Machine-learning estimates, not calculations

* cubic HfRu(111) deposited on MAX-phase V₂GaC(0001): ML-estimated r²SCAN+rVV10 ideal work of separation (W_sep) 4.9 J m-2
* tetragonal Nb₂₁S₈(110) deposited on trigonal GeO₂(101̄0): ML-estimated r²SCAN+rVV10 (remark: this method failed a lab check: work of separation) ideal work of separation (W_sep) 3.8 J m-2
* bcc W(111) deposited on fcc Co(100): ML-estimated r²SCAN+rVV10 ideal work of separation (W_sep) 5 J m-2
* fluorite ThO₂(110) deposited on cubic RuGe(110): ML-estimated r²SCAN+rVV10 ideal work of separation (W_sep) 1 J m-2
* fcc Rh(110) deposited on hexagonal La(0001): ML-estimated r²SCAN+rVV10 ideal work of separation (W_sep) 4.6 J m-2
* tetragonal HfH₂(101) deposited on CrB-type NiB(110): ML-estimated r²SCAN+rVV10 ideal work of separation (W_sep) 3.4 J m-2
* orthorhombic Ni₃B(010) deposited on tetragonal Co₂B(101): ML-estimated r²SCAN+rVV10 ideal work of separation (W_sep) 4.9 J m-2
* cubic ThN(100) deposited on 1T'-MoTe₂(001): ML-estimated r²SCAN+rVV10 ideal work of separation (W_sep) 1.4 J m-2